Machine-learning estimates for materials that may not exist (not calculations):

We ran ML-DFT-r2SCAN on orthorhombic Mg3AgAl3Si2 (Pbam, orthorhombic) and found that its bulk modulus B is 75 GPa.
We ran ML-r²SCAN+U on CoPdPt2O6 (C2) and found that its bulk modulus B is 196 GPa.